Approximate values from a learned model for known or invented materials

| compound | space group | theory | result |
|---|---|---|---|
| Cs4BiFeO6 | Pmmn | ML-HSE06, on the structure from r2SCAN+U | ion-clamped dielectric constant 3.4 |
| γ-lithium metaborate | - | ML-HSE06 | ion-clamped dielectric constant 2.8 |
| Ce3LaNa4S8 | R-3m | ML-r2SCAN | ion-clamped dielectric constant 4.8 |
| Mo8Zr3SiO32 | C2 | ML-HSE06 | ion-clamped dielectric constant 3.7 |
| La6Ni3Te8S4 | P21/c | ML-HSE06, on the structure from r2SCAN+U | ion-clamped dielectric constant 10 |
| Be2GeO4 | P-31m | ML-HSE06 | ion-clamped dielectric constant 3.1 |
| SrPbSiS4 | P21/m | ML-HSE06 | ion-clamped dielectric constant 5.5 |
| V2MnO5 | I4/mcm | ML-HSE06 | ion-clamped dielectric constant 5.2 |
| LaLiH2O | Pnma | ML-HSE06 | ion-clamped dielectric constant 4.6 |
| Al3NdP3HO13 | P-4m2 | ML-r2SCAN | ion-clamped dielectric constant (r²SCAN) 2.8 |
| Mg3CaO4 | Amm2 | ML-HSE06 | ion-clamped dielectric constant 3.1 |
| Mg2AsTaO7 | Cm | ML-HSE06 | ion-clamped dielectric constant 3.4 |
| Hg2TeO3 (mercury(I) tellurite) | Pma2 | ML-HSE06 | ion-clamped dielectric constant 4.8 |
| NbTiLa2N5 | P1 | ML-HSE06 | ion-clamped dielectric constant 9 |
| SnZnLi2S4 | I-4 | ML-r2SCAN | ion-clamped dielectric constant (r²SCAN) 4.7 |
| NpAc2Cs2Se6 | C2/m | ML-HSE06 | ion-clamped dielectric constant 4.5 |